junction between Al0.625Ga0.375As0.5Sb0.5 and Mg0.8125Cd0.1875Se (substrate: GaSb(110)) by ML-HSE06 + SOC (remark: this method failed a lab check) -> conduction band discontinuity ΔEc (positive if higher in Cd0.1875Mg0.8125Se) -0.16 eV
junction between Al0.9375In0.0625P and Ga0.6875Al0.3125P (substrate: GaAs(001)) by ML-HSE06 + SOC (remark: this method failed a lab check) -> conduction band discontinuity ΔEc (positive if higher in Al0.3125Ga0.6875P) 0.21 eV
junction between InAs and In0.875Ga0.125As0.125P0.875 (substrate: CdSe(110)) by ML-HSE06 + SOC (remark: this method failed a lab check) -> conduction band discontinuity ΔEc (positive if higher in In0.875Ga0.125As0.125P0.875) 0.22 eV
In0.75Ga0.25As0.1875P0.8125/In0.625Al0.375As0.4375P0.5625 on InP(110) by ML-HSE06 + SOC (remark: this method failed a lab check) -> conduction band discontinuity ΔEc (positive if higher in In0.625Al0.375As0.4375P0.5625) 0.32 eV
junction between Ge0.96875Si0.03125 and In0.125Al0.5Ga0.375Sb (substrate: Ge(001)) by ML-HSE06 + SOC (remark: this method failed a lab check) -> conduction band discontinuity ΔEc (positive if higher in In0.125Al0.5Ga0.375Sb) 0.00 eV
junction between ZnSe and Zn0.0625Mg0.9375S0.5Se0.5 (substrate: GaAs(001)) by ML-HSE06 + SOC (remark: this method failed a lab check) -> conduction band discontinuity ΔEc (positive if higher in Zn0.0625Mg0.9375S0.5Se0.5) 0.39 eV
junction between Si0.6875Ge0.25Sn0.0625 and Sn0.09375Si0.90625 (substrate: Si0.75Ge0.25(001)) by ML-HSE06 + SOC (remark: this method failed a lab check) -> conduction band discontinuity ΔEc (positive if higher in Si0.90625Sn0.09375) -0.10 eV
In0.5Ga0.5As0.5625Sb0.4375/Cd0.625Mg0.375Te on MgTe(110) by ML-HSE06 + SOC (remark: this method failed a lab check) -> conduction band discontinuity ΔEc (positive if higher in Cd0.625Mg0.375Te) 1.37 eV